ML-r²SCAN+rVV10 and r²SCAN gives calcium monophosphide (No. 189) a largest shear d of 2.4 pC/N.

ML-r²SCAN+U and HSE06 gives CaNdScTiO6 (Pc) a largest shear d of 5 pC/N.